According to ML-DFT-r2SCAN, MgGeB2O6 (space group C2/c) has a max. phononic bandgap width of 109 cm^-1.

At the ML-DFT-r2SCAN level, RbCr5Te8 (space group C2/m) shows a max. phononic bandgap width of 19 cm^-1.

According to ML-DFT-r2SCAN, La6Al2InAu6 (space group Pmm2) has a max. phononic bandgap width of 37 cm^-1.

According to ML-DFT-r2SCAN, KRa(BH4)3 (space group Pna21) has a max. phononic bandgap width of 1028 cm^-1.

At the ML-r2SCAN+U level, Be3CoAl8O16 (space group P-4m2) shows a max. phononic bandgap width of 4 cm^-1.

According to ML-DFT-r2SCAN, GeBiO3 (space group P2_1/c) has a max. phononic bandgap width of 109 cm^-1.

According to ML-DFT-r2SCAN, La2Rh3Zn (space group R-3m) has a max. phononic bandgap width of 1 cm^-1.

At the ML-r2SCAN+rVV10 level, YMnCuSe3 (space group P2_1/m) shows a max. phononic bandgap width of 0 cm^-1.

According to ML-DFT-r2SCAN, LiScTiO4 (space group P4_122) has a max. phononic bandgap width of 9 cm^-1.

According to ML-r2SCAN+rVV10, K2ScMnTe4 (space group P1) has a max. phononic bandgap width of 17 cm^-1.

According to ML-r2SCAN+rVV10, barium chloride fluoride (space group P4/nmm) has a max. phononic bandgap width of 18 cm^-1.

According to ML-DFT-r2SCAN, Ag3CuI4 (space group P-43m) has a max. phononic bandgap width of 11 cm^-1.

According to ML-DFT-r2SCAN, BeMg2WN4 (space group Pmn2_1) has a max. phononic bandgap width of 61 cm^-1.

At the ML-DFT-r2SCAN level, SrCN3O4 (space group P-42m) shows a max. phononic bandgap width of 465 cm^-1.

According to ML-r2SCAN+rVV10, CuC2Se2O6F6 (space group P-1) has a max. phononic bandgap width of 168 cm^-1.

At the ML-DFT-r2SCAN level, SrGaAsO (space group P63mc) shows a max. phononic bandgap width of 174 cm^-1.

According to ML-DFT-r2SCAN, TiCr15CuSi4 (space group P6_3/mmc) has a max. phononic bandgap width of 8 cm^-1.

According to ML-r2SCAN+U, Be2GeO4 (space group Pnma) has a max. phononic bandgap width of 37 cm^-1.

At the ML-DFT-r2SCAN level, Hf4Ni2N (space group Fd-3m) shows a max. phononic bandgap width of 234 cm^-1.

At the ML-DFT-r2SCAN level, CsC4O3N2F4I (space group P-1) shows a max. phononic bandgap width of 311 cm^-1.

At the ML-r2SCAN+U level, Ca2CoSbO8 (space group Cmmm) shows a max. phononic bandgap width of 27 cm^-1.

At the ML-DFT-r2SCAN level, TlLuW2O8 (space group C2/c) shows a max. phononic bandgap width of 49 cm^-1.

At the ML-DFT-r2SCAN level, Cd2Te3O8 (space group P-6m2) shows a max. phononic bandgap width of 45 cm^-1.

At the ML-DFT-r2SCAN level, Y3InO3 (space group C2/m) shows a max. phononic bandgap width of 11 cm^-1.